Al₁₂Cr₃Ni₃AgIr₃ (space group #156), neutral V_Ni center, Ni-rich | ML-DFT (r2SCAN) | formation energy: 1.15 eV